# Output of a DFT surrogate for real and hypothetical materials (not first-principles results)

amorphous Ge oxynitride with 50% N by ML-r²SCAN+rVV10 (remark: a learned potential made the glass) -> density 4.5 g/cm³
glassy (Al$_{2}$O$_{3}$)$_{0.29}$(BaO)$_{0.361}$(TiO$_{2}$)$_{0.348}$ by ML-r²SCAN+rVV10 (remark: a learned potential made the glass) -> density 4.0 g/cm³
glassy (B$_{2}$O$_{3}$)$_{0.51}$(Al$_{2}$O$_{3}$)$_{0.35}$(Bi$_{2}$O$_{3}$)$_{0.14}$ by ML-r²SCAN+rVV10 (remark: a learned potential made the glass) -> density 3.7 g/cm³
amorphous Sn73Sb27 oxide by ML-r²SCAN+rVV10 (remark: a learned potential made the glass) -> density 6.4 g/cm³
glassy Fe$_{47}$Ni$_{12}$B$_{19}$P$_{22}$ (at.%) by ML-r2SCAN (remark: a learned potential made the glass) -> density 6.6 g/cm³
glassy (In$_{2}$O$_{3}$)$_{0.481}$(SnO$_{2}$)$_{0.222}$(ZnO)$_{0.193}$(SiO$_{2}$)$_{0.104}$ by ML-r²SCAN+rVV10 (remark: a learned potential made the glass) -> density 6.4 g/cm³
amorphous Zn59B41 oxide by ML-r²SCAN+rVV10 (remark: a learned potential made the glass) -> density 4.2 g/cm³
glassy (SnO$_{2}$)$_{0.416}$(ZnO)$_{0.312}$(In$_{2}$O$_{3}$)$_{0.156}$(MgO)$_{0.116}$ by ML-r²SCAN+rVV10 (remark: a learned potential made the glass) -> density 6.3 g/cm³
glassy (Al$_{2}$O$_{3}$)$_{0.277}$(La$_{2}$O$_{3}$)$_{0.262}$(SiO$_{2}$)$_{0.338}$(HfO$_{2}$)$_{0.123}$ by ML-r²SCAN+rVV10 (remark: a learned potential made the glass) -> density 4.8 g/cm³
glassy In$_{6}$Ge$_{22}$Sb$_{3}$Se$_{69}$ (at.%) by ML-r²SCAN+rVV10 (remark: a learned potential made the glass) -> density 4.4 g/cm³
glassy (SiO$_{2}$)$_{0.617}$(Al$_{2}$O$_{3}$)$_{0.235}$(CaO)$_{0.148}$ by ML-r²SCAN+rVV10 (remark: a learned potential made the glass) -> density 2.6 g/cm³
melt-quenched amorphous Ni$_{66}$Co$_{19}$P$_{15}$ (at.%) by ML-r2SCAN (remark: a learned potential made the glass) -> density 8.4 g/cm³